We used a machine-learned model to estimate what the named method would give for every value below; these are not calculations or measurements. Some random noise has been added.

Our ML-predicted HSE06 estimate of the neutral-pair binding energy (positive when the pair is more stable than its separate neutral parts) for a single Fe interstitial adjacent to the Cl interstitial in silicon is about 0.3 eV.
Evaluating the segregation energy (energy change on moving the dopant from inside the semiconductor to its most stable interface site) for the Zr_i defect at the buried interface of CoAl (CsCl type)-covered Si(001) (remark: an idealized interface) with ML-predicted r2SCAN gives -2.6 eV.
We report the ML-predicted r2SCAN+rVV10 work of separation after relaxation for Pt(111) deposited over 13.4 Cl atoms per square nanometre on tetragonal zirconia-type HfO2(101) (remark: this method failed a lab check: a work of adhesion's change between two substrates) as 0.6 J/m2.
For the Bi(0001)/N-ended TaN(10-12) (tungsten carbide structure) stack with 1.3e15 atoms/cm² of O between the layers (remark: not checked against measurements), we find the ML-predicted r2SCAN interfacial work of separation to be 0.41 J/m2.
We report the ML-predicted r2SCAN interface segregation energy for an interstitial Ni atom at the interface between ZrC and Si(110) (remark: an idealized interface) as -2.0 eV.
Checked the ML-predicted HSE06 binding energy (energy released when two neutral defects form a neutral pair) for substitutional Si on the O site immediately neighbouring one Pt atom in an interstitial position in bixbyite Y2O3 and got 5.1 eV.
ML-predicted r2SCAN | a film of Mo(110) on LaScO3(001) (orthorhombic perovskite structure) with H at 0.77 monolayer coverage at the interface (remark: not checked against measurements) | impurity-modified work of separation | 0.76 J/m²
With the ML-predicted r2SCAN functional, the solute segregation energy (energy with the dopant at its preferred interface site less that with it in the semiconductor) for Bi substituting for Si located at the Si(001)/ScNi boundary (remark: an idealized interface) works out to -1.7 eV.
For the Tl(0001)/MnP-type PtSi(011) stack with H at an areal density of 8.6 nm^-2 between the layers (remark: this method has passed no lab check, and failed one on pairs that react), we find the ML-predicted r2SCAN+rVV10 relaxed work of separation to be 0.40 J/m².
Our ML-predicted r2SCAN+rVV10 estimate of the separation energy per unit area (after relaxation, impurity kept on the side that minimizes the energy) for a film of In(101) on C40-type TaSi2(11-21) with 1.0e15 C atoms per square centimetre at the interface (remark: this method has passed no lab check, and failed one on pairs that react) is 1.3 J/m².
This section concerns Pd at an interstitial site sitting between the PdSn3 (relaxed from COD 1536193) film and the SiGe(001) surface (remark: an idealized interface), whose solute segregation energy (energy with the dopant at its preferred interface site less that with it in the semiconductor) in ML-predicted r2SCAN is -1.8 eV.
For reference, the ML-predicted HSE06 binding energy (drop in energy from two distant neutral defects to one neutral pair) for the Sn-on-Si substitution paired with Ag at a site normally held by Si at nearest-neighbour distance in Si (Fd-3m) is 0.3 eV.
For a system consisting of one P atom in place of a host S atom and the Te-on-S substitution on neighbouring sites in ZnS (F-43m), the ML-predicted HSE06 binding energy (separated minus paired, all defects neutral) is 0.4 eV.
Question: For an extra vanadium atom between lattice sites and an interstitial Ni atom on neighbouring sites in Ge (Fd-3m), what is the pair binding energy (neutral charge states, negative if unbound) in ML-predicted HSE06? Answer: 1.08 eV.
Going by ML-predicted HSE06, the interstitial trapping energy (energy before capture minus energy after, neutral charge states throughout) for the defect in silicon made by adding the Mo_i defect to the SbV complex should be about 2.9 eV.
